# Predictions of a model fitted to DFT for real and hypothetical materials

BaSr2Y (space group F-43m) by ML-DFT-r2SCAN → volume-normalised absorption cross-section of a small spherical particle in water over 400–700 nm 43.2 μm²/μm³